{"formula": "Ta3Ir on amorphous ZrO2", "xc": "ML-DFT (r2SCAN)", "remark": "a learned potential made the glass", "unrelaxed work of separation [J/m²]": 3.69}
{"formula": "crystalline Al₃VC₄ deposited on a-ZrO₂, interfacial oxygen 2 nm⁻²", "xc": "ML-DFT (r2SCAN)", "remark": "a learned potential made the glass", "unrelaxed work of separation [J/m²]": 3.79}
{"formula": "crystalline CdTi on amorphous Al2O3", "xc": "ML-DFT (r2SCAN)", "remark": "a learned potential made the glass", "unrelaxed work of separation [J/m²]": 2.30}
{"formula": "crystalline Pt3VN4 on amorphous HfO2 with 4.5 O/nm² between them", "xc": "ML-DFT (r2SCAN)", "remark": "a learned potential made the glass", "unrelaxed work of separation [J/m²]": 3.30}
{"formula": "Mg3W on amorphous HfSiO4", "xc": "ML-DFT (r2SCAN)", "remark": "a learned potential made the glass", "unrelaxed work of separation [J/m²]": 1.44}
{"formula": "crystalline IrYN₂ deposited on a-Al₂O₃", "xc": "ML-DFT (r2SCAN)", "remark": "a learned potential made the glass", "unrelaxed work of separation [J/m²]": 1.98}
{"formula": "largely disordered LaY deposited on a-Al₂O₃, interfacial oxygen 7 nm⁻²", "xc": "ML-DFT (r2SCAN)", "remark": "a learned potential made the glass", "unrelaxed work of separation [J/m²]": 3.26}
{"formula": "Pt₃Sb deposited on a-ZrO₂", "xc": "ML-DFT (r2SCAN)", "remark": "a learned potential made the glass", "unrelaxed work of separation [J/m²]": 0.61}
{"formula": "AlIn on amorphous ZrO2", "xc": "ML-DFT (r2SCAN)", "remark": "a learned potential made the glass", "unrelaxed work of separation [J/m²]": 1.45}
{"formula": "AlRh deposited on a-Al₂O₃", "xc": "ML-DFT (r2SCAN)", "remark": "a learned potential made the glass", "unrelaxed work of separation [J/m²]": 1.67}
{"formula": "W3Be on amorphous ZrO2 with 7 O/nm² between them", "xc": "ML-DFT (r2SCAN)", "remark": "a learned potential made the glass", "unrelaxed work of separation [J/m²]": 2.81}
{"formula": "crystalline AgIr deposited on a-Al₂O₃", "xc": "ML-DFT (r2SCAN)", "remark": "a learned potential made the glass", "unrelaxed work of separation [J/m²]": 0.96}
{"formula": "crystalline beryllium mononitride deposited on a-ZrO₂", "xc": "ML-DFT (r2SCAN)", "remark": "a learned potential made the glass", "unrelaxed work of separation [J/m²]": 2.93}
{"formula": "crystalline lutetium deposited on a-Al₂O₃", "xc": "ML-DFT (r2SCAN)", "remark": "a learned potential made the glass", "unrelaxed work of separation [J/m²]": 4.83}
{"formula": "largely disordered LuTi deposited on a-HfSiO₄", "xc": "ML-DFT (r2SCAN)", "remark": "a learned potential made the glass", "unrelaxed work of separation [J/m²]": 3.91}
{"formula": "crystalline YHfN₂ deposited on a-HfO₂, interfacial oxygen 2 nm⁻²", "xc": "ML-DFT (r2SCAN)", "remark": "a learned potential made the glass", "unrelaxed work of separation [J/m²]": 3.95}